Surrogate-model predictions (not calculations)

Sr₄FeBiPd₄ (No. 15); ML-r2SCAN+rVV10; lowest-energy plasmon: 9.4 eV
LaCu₄Ga₂ (No. 65); ML-r2SCAN meta-GGA; interband contribution to ε2 at 1.5 eV: 17.4
SrMg₃Fe₈F₄₈ (No. 2); ML-r2SCAN+U+rVV10; FM stabilisation energy against the most favourable competing order: -4 meV per magnetic atom
Mg2PbO4 (I-42m); ML-r2SCAN meta-GGA; zero-point vibrational energy: 66.3 meV atom⁻¹
GdBi₉MoO₁₈ (No. 12), temp. 300 K; ML-r2SCAN meta-GGA; κph ∥ c: 1.10 W m-1 K-1
K₂ZnSiO₄ (No. 82); ML-HSE06 hybrid DFT; reflectance in the transparent region below the gap: 0.0551
amorphous La68Al24Zr8 oxide; ML-r2SCAN with HSE06's shift (remark: a learned potential made the glass; this method failed a lab check); refractive index (633 nm): 2.004
CaHI (001) [P4/nmm] grown on KPrS₂ (101̄4) [R3̄m]; ML-r2SCAN+rVV10; shortest interatomic distance across the interface: 3.57 Å
MgRuIn₂ (No. 139); ML-r2SCAN meta-GGA; lowest principal unscreened plasma frequency: 3.59 eV
Ba3ZrS5 (I4/mcm); ML-r2SCAN+rVV10; m* of holes parallel to the (001) plane: 1.10 m0
ZrCo₂Sn₂ (No. 59); ML-r2SCAN meta-GGA; bulk modulus: 123 GPa
PbBrF (001) [P4/nmm] covered by NiSi₂ (110) [Fm3̄m]; ML-r2SCAN+rVV10 with HSE06 band edges (remark: this method failed a lab check); p-type barrier height: 2.84 eV
Sr₂Bi₂Se₅ (No. 164); ML-r2SCAN shifted to the HSE06 gap + SOC; photon energy hν at the 10 per micron onset of direct absorption: 1.75 eV
ZnFeMo2O8 (C2/c); ML-HSE06 hybrid DFT; total magnetic moment per atom: 0.001 Bohr magnetons per atom
Mg2Ti3Ga2Ag8Au7 (C2); ML-r2SCAN meta-GGA; interband contribution to ε2 at 0.5 eV: 77
Tl₃S₆Br₂ClO₂₄ (No. 2); ML-r2SCAN + SOC; spin splitting of the conduction band: 0.0 meV
Sc₃InN₄ (No. 166); ML-r2SCAN meta-GGA; ρ_calc: 5.43 g/cm^3
langasite-type CTAS; ML-HSE06 hybrid DFT; predicted band-gap energy (incl. SOC): 6.30 eV
Cu₂CdAsTe₄ (No. 121); ML-r2SCAN meta-GGA; 12 component of the elastic stiffness tensor in Voigt notation: 46 GPa
SrMg₁₁Zn (No. 12); ML-r2SCAN meta-GGA; shear wave velocity: 3.44 km s⁻¹
(OF₂)(PF₅) (No. 1); ML-r2SCAN+rVV10; energy offset between the first and second valence bands: 0.048 eV
Sr₂Pt₇GaP₃ (No. 47); ML-r2SCAN meta-GGA; spectral reflectance R(λ) at 450 nm: 46.1 %
calcium iodide (CaI₂) (No. 164); ML-r2SCAN+U+rVV10; average elastic wave velocity vm: 1.56 km s⁻¹
Mg₂PbGeN₄ (No. 93); ML-r2SCAN meta-GGA; largest phonon band gap: 35 1/cm